Machine-learning estimates, not calculations

Q: What does ML-estimated r²SCAN+rVV10 give for C2/m TaAs2(20-1)/P21/c LaVO4(010) (remark: this method failed a lab check: work of separation)?
A: The work of separation is 0.7 J/m2.